Estimates for ideal, clean interfaces

formula & theory & remark & work of separation [J/m²] \\
\hline
tetragonal Nb3B2(111)/orthorhombic Cr3C2(001) junction & estimated r²SCAN+rVV10 & - & 5.05 \\
hexagonal ScB2(10-11)/cubic ZrO2(110) junction & estimated r²SCAN+rVV10 & this method failed a lab check: work of separation & 2.04 \\
cubic SrMnO3(100)/tetragonal HfO2(100) junction & estimated r²SCAN+rVV10 & - & 2.17 \\
cubic NdCd(110)/cubic ThSe(100) junction & estimated r²SCAN+rVV10 & - & 1.32 \\
cubic Ir(110)/tetragonal Ta3B2(110) junction & estimated r²SCAN+rVV10 & - & 6.01 \\
hexagonal Re(10-11)/monoclinic NiWO4(120) junction & estimated r²SCAN+rVV10 & this method failed a lab check: work of separation & 2.28 \\
tetragonal CuInS2(101)/cubic ZnSe(110) junction & estimated r²SCAN+rVV10 & - & 0.39 \\
cubic Ag(100)/cubic AlP(100) junction & estimated r²SCAN+rVV10 & this method failed a lab check: work of separation & 1.34 \\
rhombohedral RbSmO2(10-14)/hexagonal Mg3BN3(10-10) junction & estimated r²SCAN+rVV10 & - & 1.07 \\
trigonal SiO2(01-11)/cubic RbAu(110) junction & estimated r²SCAN+rVV10 & - & 1.24 \\
Zr(0001) bonded to MoB(110) (α-MoB structure) & estimated r²SCAN+rVV10 & this method has passed no lab check, and failed one on pairs that react & 4.38 \\
Fm-3m YN(100) on Fm-3m SrSe(100) & estimated r²SCAN+rVV10 & - & 0.52 \\
Pm-3m ZrRu(110) on P-6m2 ZrTe(10-11) & estimated r²SCAN+rVV10 & - & 2.81 \\
La(001) on MoB(110) (α-MoB structure) & estimated r²SCAN+rVV10 & this method has passed no lab check, and failed one on pairs that react & 2.78 \\
rhombohedral Pt2Te3(0001)/tetragonal CuAl2(101) junction & estimated r²SCAN+rVV10 & - & 0.78 \\
tetragonal TiAl(110)/hexagonal Zr5Al3C(10-10) junction & estimated r²SCAN+rVV10 & - & 3.21 \\
Fm-3m Co(100) on I4/mcm Nb5Ge3(101) & estimated r²SCAN+rVV10 & - & 4.12 \\
hexagonal MoP(10-10)/tetragonal NbPd3(001) junction & estimated r²SCAN+rVV10 & - & 3.87 \\
rhombohedral ZnPtF6(01-12)/tetragonal K2HgO2(110) junction & estimated r²SCAN+rVV10 & - & 0.6 \\
cubic Pd(111)/cubic Cu(100) junction & estimated r²SCAN+rVV10 & - & 3.8 \\
Pnma TiSi(001) on Pnma SrCaSi(001) & estimated r²SCAN+rVV10 & this method failed a lab check: work of separation & 1.4 \\
tetragonal Ta2B(001)/monoclinic NdB3O6(10-1) junction & estimated r²SCAN+rVV10 & this method failed a lab check: work of separation & 1.81 \\
cubic RbBr(100)/orthorhombic Sr3SiO(010) junction & estimated r²SCAN+rVV10 & - & 0.47 \\
orthorhombic Bi2GeO5(100)/orthorhombic SrBi2Ta2O9(100) junction & estimated r²SCAN+rVV10 & - & 2.33 \\
CuZn(110) on Ga2O3(11−20) (corundum structure) & estimated r²SCAN+rVV10 & this method failed a lab check: a work of adhesion's change between two substrates & 1.46 \\
NiAl(110) bonded to OsB2(110) (ruthenium diboride structure) & estimated r²SCAN+rVV10 & this method has passed no lab check, and failed one on pairs that react & 3.46 \\
cubic CoS2(100)/orthorhombic Sb2S3(101) junction & estimated r²SCAN+rVV10 & this method failed a lab check: work of separation & 0.39 \\
cubic PbS(110)/orthorhombic AlInN2(100) [wurtzite (11-20)] junction & estimated r²SCAN+rVV10 & - & 0.91 \\
Pb(001) on SrMoO3(110) (cubic perovskite structure) & estimated r²SCAN+rVV10 & this method has passed no lab check, and failed one on pairs that react & 0.67 \\
cubic KHgF3(110)/orthorhombic Cu2MgSiS4(010) junction & estimated r²SCAN+rVV10 & - & 0.65 \\
P4/mmm FePt(001) on P4/mmm Sr2Nb5O9(001) & estimated r²SCAN+rVV10 & - & 1.98 \\
hexagonal Ta5N6(0001)/cubic TmTl(110) junction & estimated r²SCAN+rVV10 & - & 2.47 \\